Estimates for ideal, clean interfaces

YCuS2 (100) on an In4Se3 (010) substrate was studied in ML-estimated r²SCAN+rVV10, where its work of separation equals 0.5 J m⁻².

CeO2 (111) on a Bi2Te2Se (0001) substrate was studied in ML-estimated r²SCAN+rVV10, where its work of separation equals 0.3 J m⁻².

Within ML-estimated r²SCAN+rVV10, ScGe (001) on a TiH2 (101) substrate is found to have a work of separation of 1.8 J m⁻².

Sb(0001) on Ta-ended Ta2AlC(0001) (211 MAX structure) was studied in ML-estimated r²SCAN+rVV10 (remark: this method has passed no lab check, and failed one on pairs that react), where its work of separation equals 2 J m⁻².